ML-r²SCAN, quasi-harmonic to first order predicts that orthorhombic AlHf3N [Cmcm, orthorhombic] has a mean linear thermal expansion at 300 K by r2SCAN of 7 10⁻⁶/K.
ML-r²SCAN+rVV10 with HSE06 band edges gives Sb2Se3(100) on a KBr(110) substrate, coincidence cell 2 a valence offset (film less substrate) of 1.4 eV.
ML-r²SCAN+rVV10 gives the TiSe2/1L-ZrS2 contact a unrelaxed work of separation of 0.3 J/m².
ML-DFT-r2SCAN predicts that tetragonal Pt14RuFe7Mn2Zr8 [I4/mmm, tetragonal] has a plasma frequency of 3.3 eV.
ML-DFT-r2SCAN gives SrO-SiO2-Al2O3 glass (37.7 mol% SiO2 and 14.3 mol% Al2O3, balance SrO) (remark: a learned potential made the glass) a predicted gap with tail states of 4.2 eV.
ML-DFT-r2SCAN gives the (110) surface of Ca3Hf2O7 [Ccce] (from the bulk band edges) an ionization energy of 5.7 eV.
ML-DFT-r2SCAN predicts that Sr3Se2S4 [C2/c] has an electronic permittivity of 5.6.
ML-DFT-PBEsol gives orthorhombic In3Ba2Ge [Pmm2, orthorhombic] a phonon-limited resistivity at 300 K of 83 μΩ cm.